# A fitted model's guesses for known or invented materials (not simulated directly)

Calculations on LiVPO4 (I4_1/amd, no. 141) with ML-r²SCAN+U (remark: without LO-TO splitting) yield a top optical phonon of 1082 cm-1.

With ML-r²SCAN+rVV10, we obtain for Ba3Ca21Al16As32 (C2/c) (remark: without LO-TO splitting) a top optical phonon of 395 cm-1.

With ML-HSE06, we obtain for GaFeO3 (C2/m, no. 12) (remark: without LO-TO splitting) a top optical phonon of 758 cm-1.

With ML-r²SCAN, we obtain for Rb2U3O8(TeO3)2 (P-1) (remark: without LO-TO splitting) a top optical phonon of 878 cm-1.